# Neural-network predictions for materials that may not exist (not simulated directly)

| compound | method | remark | result |
|---|---|---|---|
| GaAsSb (Sb fraction 0.4375)–In0.875Al0.125As0.1875P0.8125 heterointerface, pseudomorphic on InP(001) | ML-HSE06 with spin–orbit coupling | this method failed a lab check | conduction band offset (In0.875Al0.125As0.1875P0.8125 relative to GaAs0.5625Sb0.4375) -0.03 eV |
| MgS0.75Se0.125Te0.125/AlAs0.5625P0.4375 on Si(110) | ML-HSE06 with spin–orbit coupling | this method failed a lab check | conduction band offset (AlAs0.5625P0.4375 relative to MgS0.75Se0.125Te0.125) -0.23 eV |